Estimated by a model fitted to DFT

Compound & Method & Remark & Work of separation [J/m²] \\
\hline
AlGaAs$_2$(100) [zincblende (110)] with a ZnGa$_2$O$_4$(100) overlayer & ML-r²SCAN+rVV10 & - & 2.52 \\
P63/mmc ZrNi3(0001) on Cmcm KCuO2(110) & ML-r²SCAN+rVV10 & this method failed a lab check: work of separation & 2.39 \\
NbC(100) with a Pd$_4$S(001) overlayer & ML-r²SCAN+rVV10 & - & 2.83 \\
YCrO$_3$(110) with a rhombohedral Al$_2$O$_3$(01-12) overlayer & ML-r²SCAN+rVV10 & - & 2.18 \\
P63/m Si3N4(10-10) on P63/mmc Na3P(10-10) & ML-r²SCAN+rVV10 & - & 0.97 \\
Ga$_2$Te$_5$(100) with a Th$_2$N$_2$Te(101) overlayer & ML-r²SCAN+rVV10 & - & 0.59 \\
CdZnTe$_2$(100) [zincblende (110)] with a cubic GaN(110) overlayer & ML-r²SCAN+rVV10 & - & 0.98 \\
ZrSi(210) with a TiN(001) overlayer & ML-r²SCAN+rVV10 & this method has passed no lab check, and failed one on pairs that react & 1.72 \\
TaMoN(001) with a Ti$_2$O$_3$(11-20) overlayer & ML-r²SCAN+rVV10 & - & 2.07 \\
ZnSb$_2$O$_6$(100) with a BaCl$_2$(100) overlayer & ML-r²SCAN+rVV10 & - & 0.84 \\
Pnma MoGe2(001) on P63/mmc Zr(10-10) & ML-r²SCAN+rVV10 & - & 3.99 \\
AgMg(110) on C(001) (diamond structure) & ML-r²SCAN+rVV10 & this method failed its lab check & 1.96 \\